Approximate values: calculated results with some random noise added.

Using approximate HSE06, we find that the binding energy (energy released on pairing) for neutral defects for the (V_O–V_O) defect complex in wurtzite zinc oxide (P63mc, No. 186) is about 0.1 eV.
The approximate HSE06 prediction for the binding energy (energy released on pairing) for neutral defects of Zr on Ga's site next to interstitial O in β-Ga2O3 (C2/m) is about 2.22 eV.
Approximate HSE06 binding energy (energy released on pairing) for neutral defects for the (N_As–H_i) defect complex in cubic gallium arsenide: about 1.2 eV.
For a system consisting of the (Al_Y–Ca_Y) defect complex in C-type yttrium oxide, the approximate HSE06 binding energy (energy released on pairing) for neutral defects is 0.30 eV.
Approximate HSE06 | the (Si_C–Ti_Si) defect complex in 4H-silicon carbide | binding energy (energy released on pairing) for neutral defects | about 0.5 eV
If you need the binding energy (energy released on pairing) for neutral defects for the (F_O–N_O) defect complex in theta-alumina (C2/m, No. 12), approximate HSE06 gives about 4.61 eV.
The approximate HSE06 functional places the binding energy (energy released on pairing) for neutral defects for the (C_Si–C_Si) defect complex in 4H-silicon carbide (P63mc, No. 186) at 0.09 eV.
The entry for the (C_Si–Ni_i) defect complex in diamond cubic silicon records the approximate HSE06 binding energy (energy released on pairing) for neutral defects as 0.8 eV.
Within approximate HSE06, the binding energy (energy released on pairing) for neutral defects for the (V_Si–Li_i) defect complex in low quartz (silica) (remark: the host may rearrange around v_Si–Li_i(0)) comes to about 5.63 eV.
For a system consisting of the (As_C–Ge_C) defect complex in cubic diamond (carbon), the approximate HSE06 binding energy (energy released on pairing) for neutral defects is -2.0 eV.
For the binding energy (energy released on pairing) for neutral defects for the (Lu_Hf–Sn_Hf) defect complex in monoclinic hafnium oxide (P21/c, No. 14), the approximate HSE06 value is about 0.32 eV.
The predicted binding energy (energy released on pairing) for neutral defects for substitutional Au adjacent to the vanadium interstitial in diamond cubic silicon, using approximate HSE06, is about 1.79 eV.
[approximate HSE06] The binding energy (energy released on pairing) for neutral defects for the (Au_Si–V_Si) defect complex in diamond cubic silicon (Fd-3m, No. 227) is about 2.8 eV.
For the (F_O–Ga_Mg) defect complex in rock-salt magnesium oxide, the approximate HSE06 binding energy (energy released on pairing) for neutral defects is about 2.36 eV.
For a system consisting of Si on In's site next to Zn on Ga's site in CuAu-I ordered InGaAs2 (P-4m2, an ordered alloy), the approximate HSE06 binding energy (energy released on pairing) for neutral defects is about 0.87 eV.
Estimated binding energy (energy released on pairing) for neutral defects for the (N_S–V_Mo) defect complex in 2H-molybdenum disulfide (remark: N_S–v_Mo can rearrange into a lower defect) (approximate HSE06): 0.83 eV.
